Formula; Space group; System; Theory; Result
melt-quenched amorphous Si0.71La0.15Mg0.14O1.027N0.506; -; -; an ML model of a learned potential; density 3.39 g/cm³
GeSe monolayer supported on MoSi2(110); -; -; ML-r²SCAN+rVV10; unrelaxed work of separation 1.45 J/m²
Nb2Fe7Os2Rh3; No. 62; -; ML-r²SCAN, quasi-harmonic to first order; mean linear thermal expansion at 300 K by r2SCAN 8.4 10⁻⁶/K
Sr4In2O7; No. 63; -; ML-HSE06 hybrid DFT; electronic permittivity 3.58
Sc5Cd4(10-10) slab; No. 193; -; ML-r2SCAN meta-GGA; surface energy 1.19 J/m2
ScAlO; P4/nmm; (102) surface; ML-r2SCAN meta-GGA; surface energy 0.85 J/m2
YMgCu4; P42/mcm; -; ML-r2SCAN meta-GGA; plasma frequency 5.29 eV
Zr5Pb3 on AlGaAs2(001); -; -; ML-r2SCAN meta-GGA; interface energy -0.25 J/m²